Machine-learning estimates, not calculations

| Crystal | Method | Work of separation [J m⁻²] |
|---|---|---|
| Cmcm NbB(111) on Fd-3m YPt2(110) | ML-r²SCAN+rVV10 | 4.5 |